## Sc(0001)/YAlO3(100) (orthorhombic perovskite structure) interface
ML-r2SCAN+rVV10 results
remark: this method failed a lab check
work of separation: 2.18 J/m²

## Ca3In2Hf3O12 (Ia-3d), Nb on Hf's site
ML-hybrid DFT (HSE06) results
remark: further charges may be stable
transition level above valence band (+1/0): 4.16 eV